Estimates, from a fitted model

# ML-estimated heat conductivity [W/(m K)]; ML-estimated polycrystalline Young's modulus [gigapascals]
LaS3Sc, 1.75 93
As7Au3Sn, 1.73 89
Ge2O7Sc2 (No. 12), 7.8 179
DyOS2Sb, 1.96 81
La3Eu10I3O13, 2.01 88
BaHgBi2, 9.2 47.7
FeInV, 7.1 151
Si2Te6Zn3, 2.13 41.2
Cd3.95Zn0.05Cu7As, 36.9 98
Ag3F6K3O6W2, 0.76 36.2
Hf5GeSb3, 6.8 172
Ba2Sc4Tl2SnS11, 0.85 71
Bi2CdSe4, 0.78 46.1
CdCeSe3Tl, 0.77 46.2
S2Sb, 2.02 42.5
HO4Tc, 2.77 29.5
Sc1.5Yb0.5Si2O7, 5.2 206
Tb2GeO5, 3.20 136
TiCdSn, 5.2 113
CdCs2I13La3, 0.352 15.8
BeGeP2, 56 159
Mg0.08Zn0.92Se, 5.9 71
IrSn5, 13.5 106
RbLaSiSe4, 0.84 31.6
AsKS2, 1.51 20.4
Si0.45Sb0.55, 7.3 57
CrCsS2, 1.57 67
Na6Sn1.96B0.04S7, 1.35 27.8
NaO2Sb, 2.82 51
BaMgS4Si, 1.23 50.0
KTlCO3F2, 1.23 43.8
Yb4Zr3Pd3 (I-43d), 3.01 64